Estimated by a model fitted to DFT

When a film of hexagonal Pd$_{2}$Ge(11$\bar{2}$1) on cubic TaIr$_{3}$(111) is calculated with surrogate r2SCAN+rVV10, the work of separation per unit area is 3.73 J/m2.
We ran surrogate r2SCAN+rVV10 on a film of orthorhombic bismuth niobate (100) on hafnium oxide (011) (Pbca) and found that its work of separation per unit area is 1.8 J/m2.
We ran surrogate r2SCAN+rVV10 on C2/m CuAl(11-2) on I4/mmm TiAl3(101) and found that its work of separation per unit area is 3.08 J/m2.
When a film of cubic gold(111) on hexagonal SrPd$_{5}$(0001) is calculated with surrogate r2SCAN+rVV10, the work of separation per unit area is 2.85 J/m2.
When a film of rhombohedral Bi$_{4}$Se$_{3}$(0001) on monoclinic beryllium diphosphide (110) is calculated with surrogate r2SCAN+rVV10 (remark: this method failed a lab check: work of separation), the work of separation per unit area is 0.34 J/m2.
When Fm-3m DyH2(110) on P4/mmm TiAl(110) is calculated with surrogate r2SCAN+rVV10, the work of separation per unit area is 1.71 J/m2.
We ran surrogate r2SCAN+rVV10 on a film of cubic MgAg(100) on rhombohedral PtTe(0001) and found that its work of separation per unit area is 1.21 J/m2.
When a film of tetragonal zirconium monosulfide (001) on tetragonal protactinium(101) is calculated with surrogate r2SCAN+rVV10, the work of separation per unit area is 1.96 J/m2.